Surrogate-model predictions

ML-predicted DFT-HSE06 gives a pair made of a gallium-on-silicon substitution and a tin-on-silicon substitution (Ga_Si–Sn_Si) in alpha-quartz SiO2 (P3221) (remark: shallow levels aren't counted) an acceptor ionization energy (0/1−) of 1.58 eV.
estimated DFT-HSE06 gives a pair made of an arsenic-on-carbon substitution and a germanium-on-silicon substitution (As_C–Ge_Si) in zinc blende SiC a pair binding energy for Fermi level in the middle of the gap (positive if bound) of -0.1 eV.
estimated DFT-HSE06 predicts that a pair made of a boron vacancy defect and the cobalt interstitial (Vac_B–Co_i) in cubic BN (F-43m) (remark: shallow levels aren't counted) has a (2+/1+) double donor level above the valence band of 0.35 eV.
ML-estimated DFT-HSE06 gives a pair made of a tungsten-on-hafnium substitution and the iron interstitial (W_Hf–Fe_i) in monoclinic HfO2 (remark: shallow levels aren't counted) a (3−/4−) transition level above the valence band of 5.6 eV.